At the ML-r2SCAN with HSE06 band edges level, hydrogen on the oxygen site (H_O) in Bi3LuO6 in R-3 (remark: further charges may be stable) shows a (+/0) defect level above the top of the valence band of 2.66 eV.